{"formula": "amorphous Sc62Te38 oxide", "xc": "ML-r2SCAN+rVV10", "remark": "a learned potential made the glass", "per-atom formation energy [eV/atom]": -2.65}
{"formula": "amorphous Zr46Al45Si9 oxide", "xc": "ML-r2SCAN+rVV10", "remark": "a learned potential made the glass", "per-atom formation energy [eV/atom]": -3.41}
{"formula": "glassy Ga2O3-SiO2-In2O3 (molar ratio 38.9:47.3:13.7)", "xc": "ML-r2SCAN+rVV10", "remark": "a learned potential made the glass", "per-atom formation energy [eV/atom]": -2.27}
{"formula": "amorphous Pb63Al37 oxide", "xc": "ML-r2SCAN+rVV10", "remark": "a learned potential made the glass", "per-atom formation energy [eV/atom]": -2.01}
{"formula": "glassy Ta2O5-TiO2-PbO (molar ratio 33.3:45.3:21.3)", "xc": "ML-r2SCAN+rVV10", "remark": "a learned potential made the glass", "per-atom formation energy [eV/atom]": -2.95}
{"formula": "glassy Hf0.64Mg0.21P0.12Si0.03O1.35N0.34", "xc": "ML-r2SCAN+rVV10", "remark": "a learned potential made the glass", "per-atom formation energy [eV/atom]": -3.02}
{"formula": "glassy SiO2-Na2O-Al2O3-B2O3 (molar ratio 56.1:25.9:15.1:2.9)", "xc": "ML-r2SCAN+rVV10", "remark": "a learned potential made the glass", "per-atom formation energy [eV/atom]": -2.83}
{"formula": "amorphous Co87Pb13", "xc": "ML-r2SCAN", "remark": "a learned potential made the glass", "per-atom formation energy [eV/atom]": 0.20}
{"formula": "amorphous Cu69Al31 oxynitride with 45% N", "xc": "ML-r2SCAN+rVV10", "remark": "a learned potential made the glass", "per-atom formation energy [eV/atom]": -1.14}
{"formula": "amorphous Nb33Ta25W23Hf19 oxide", "xc": "ML-r2SCAN+rVV10", "remark": "a learned potential made the glass", "per-atom formation energy [eV/atom]": -2.85}
{"formula": "amorphous La61P27B12 oxide", "xc": "ML-r2SCAN+rVV10", "remark": "a learned potential made the glass", "per-atom formation energy [eV/atom]": -3.37}
{"formula": "glassy Ta2O5-PbO (molar ratio 75.4:24.6)", "xc": "ML-r2SCAN+rVV10", "remark": "a learned potential made the glass", "per-atom formation energy [eV/atom]": -2.88}
{"formula": "a-Ni38Ge36Sn26", "xc": "ML-r2SCAN+rVV10", "remark": "a learned potential made the glass", "per-atom formation energy [eV/atom]": 0.01}
{"formula": "amorphous Fe48Co35Ta17", "xc": "ML-r2SCAN", "remark": "a learned potential made the glass", "per-atom formation energy [eV/atom]": 0.08}
{"formula": "amorphous Fe66P26B8", "xc": "ML-r2SCAN", "remark": "a learned potential made the glass", "per-atom formation energy [eV/atom]": -0.12}
{"formula": "a-Fe65P19Si14B2", "xc": "ML-r2SCAN", "remark": "a learned potential made the glass", "per-atom formation energy [eV/atom]": -0.14}
{"formula": "glassy SiO2-CaO-P2O5 (molar ratio 77.1:18.8:4.2)", "xc": "ML-r2SCAN+rVV10", "remark": "a learned potential made the glass", "per-atom formation energy [eV/atom]": -2.99}
{"formula": "a-Fe68Zn18In14", "xc": "ML-r2SCAN", "remark": "a learned potential made the glass", "per-atom formation energy [eV/atom]": 0.18}
{"formula": "amorphous Hf58Ti27La11Si4 oxide", "xc": "ML-r2SCAN+rVV10", "remark": "a learned potential made the glass", "per-atom formation energy [eV/atom]": -3.61}
{"formula": "amorphous B80N12H8 at 2.583 g/cm³", "xc": "ML-r2SCAN+rVV10", "remark": "a learned potential made the glass", "per-atom formation energy [eV/atom]": -0.02}
{"formula": "amorphous In60La34Sn6 oxide", "xc": "ML-r2SCAN+rVV10", "remark": "a learned potential made the glass", "per-atom formation energy [eV/atom]": -2.44}
{"formula": "glassy HfO2-Al2O3-SiO2 (molar ratio 57.6:17.6:24.7)", "xc": "ML-r2SCAN+rVV10", "remark": "a learned potential made the glass", "per-atom formation energy [eV/atom]": -3.41}
{"formula": "glassy ZrO2-TeO2 (29 mol% TeO2, balance ZrO2)", "xc": "ML-r2SCAN+rVV10", "remark": "a learned potential made the glass", "per-atom formation energy [eV/atom]": -2.90}
{"formula": "glassy S66As14Al11Te9", "xc": "ML-r2SCAN+rVV10", "remark": "a learned potential made the glass", "per-atom formation energy [eV/atom]": -0.24}
{"formula": "amorphous Ni56B28W16", "xc": "ML-r2SCAN", "remark": "a learned potential made the glass", "per-atom formation energy [eV/atom]": -0.06}
{"formula": "a-Co55Nb27B18", "xc": "ML-r2SCAN", "remark": "a learned potential made the glass", "per-atom formation energy [eV/atom]": -0.05}
{"formula": "glassy Bi2O3-ZrO2-TiO2-Nb2O5 (molar ratio 29.3:50.7:16:4)", "xc": "ML-r2SCAN+rVV10", "remark": "a learned potential made the glass", "per-atom formation energy [eV/atom]": -2.64}
{"formula": "amorphous Al84Zn16 oxynitride with 16% N", "xc": "ML-r2SCAN+rVV10", "remark": "a learned potential made the glass", "per-atom formation energy [eV/atom]": -2.68}
{"formula": "glassy HfO2-Al2O3-TiO2-La2O3 (molar ratio 51:19.7:21.7:7.6)", "xc": "ML-r2SCAN+rVV10", "remark": "a learned potential made the glass", "per-atom formation energy [eV/atom]": -3.53}
{"formula": "amorphous Zr57Ba24Si10Ti9 oxide", "xc": "ML-r2SCAN+rVV10", "remark": "a learned potential made the glass", "per-atom formation energy [eV/atom]": -3.51}
{"formula": "glassy MgO-Nb2O5-SnO2 (molar ratio 48.2:17.6:34.1)", "xc": "ML-r2SCAN+rVV10", "remark": "a learned potential made the glass", "per-atom formation energy [eV/atom]": -2.57}
{"formula": "amorphous Sc41Mn52B7", "xc": "ML-r2SCAN", "remark": "a learned potential made the glass", "per-atom formation energy [eV/atom]": 0.07}